Output of a DFT surrogate for possibly hypothetical materials.

We ran ML-r2SCAN+rVV10 on CoMgO2 (C2/m) and found that its estimated bandgap is 1.36 eV.

We ran ML-DFT (r2SCAN) on VMo (Imma) and found that its shear modulus G is 77 GPa.

We ran ML-r2SCAN+rVV10 on the RuO2(110)/1L BiOI contact and found that its ideal work of separation (unrelaxed) is 0.39 J/m2.

We ran ML-hybrid DFT (HSE06) on a P monovacancy in SrGe7P10 (P1, no. 1) (remark: further charges may be stable) and found that its (+/0) thermodynamic transition level above the valence band edge is 0.61 eV.

We ran ML-r2SCAN+rVV10 on a R-3m Sb2Te3(0001)/P-62m Pd2Si(0001) junction (remark: this method failed a lab check) and found that its W_sep is 1.16 J/m2.

When amorphous Se71Ca29 oxide is calculated with ML-r2SCAN+rVV10 (remark: a learned potential made the glass), the material density is 3.94 g cm⁻³.

We ran ML-DFT (r2SCAN) on a (118) slab of La4In3 intermetallic (I4/mmm, no. 139) and found that its γ_surf is 0.84 J/m2.

We ran ML-DFT (r2SCAN) on SiO2 with a MgSi overlayer (remark: a learned potential made the glass; this method failed a lab check) and found that its eWF is 3.37 eV.